Throughout this document, values are a machine-learned model's estimates of what the named functional would produce, not calculations or measurements. Some random noise has been added.

According to estimated r2SCAN, the work of adhesion (energy per area to part the interface into relaxed surfaces, leaving the impurity where the energy is lower) for K-ended cubic perovskite-type KMgF3(001) coated with NiAl(110), with 9.6 atoms/nm² of Mg at the boundary (remark: not checked against measurements) equals 0.3 J/m2.
Q: What is the estimated r2SCAN relaxed adhesion energy (work per area to split the interface, minimized over which surface keeps the impurity) for a layer of Ru(0001) on a substrate of quartz-type GeO2(0001) with Mg at 2.4 atoms per nm² sandwiched between them (remark: not checked against measurements)? A: 0.7 J/m2.
Note that the estimated HSE06 pair binding strength (energy by which the neutral pair lies below its separate neutral constituents) for a complex of Al at a site normally held by Si and Sb on a host lattice site at nearest-neighbour separation in Si (Fd-3m) is 1.4 eV.
Note that the estimated HSE06 pair stabilization energy (energy saved by combining two neutral defects into a neutral complex) for quartz-type GeO2 containing an interstitial Co atom and a single vanadium atom replacing Ge as nearest neighbours is about 1.26 eV.
If you need the work of adhesion (energy per area to part the interface into relaxed surfaces, leaving the impurity where the energy is lower) for the interface between Nb(110) and tetragonal zirconia-type HfO2(101) containing 0.56 ML of H (remark: this method failed a lab check: a work of adhesion's change between two substrates), estimated r2SCAN+rVV10 gives about 1.5 J/m2.
According to estimated r2SCAN, the interfacial work of separation for the La(111)/HfC(001) (rock salt structure) interface with 1.3e15 atoms/cm² of C (remark: not checked against measurements) equals 0.9 J/m².
Evaluating the segregation energy per atom (most stable interface position minus a position inside the semiconductor) for the CoSi2 (fluorite type)/Ge(110) interface with Ag at an interstitial site (remark: an idealized interface) with estimated r2SCAN gives about -1.5 eV.
For Ag(111) bonded to Ta-ended TaB2(0001) (aluminium diboride structure) with 6.9e14 H atoms per square centimetre in between (remark: not checked against measurements), the relaxed work of separation expected from estimated r2SCAN is about 1.5 J/m².
Our estimated r2SCAN estimate of the interfacial segregation energy for a single Cu interstitial at the Si(001) face beneath a layer of amorphous Tb2O3 (remark: an idealized interface; a learned potential made the glass) is -1.31 eV.
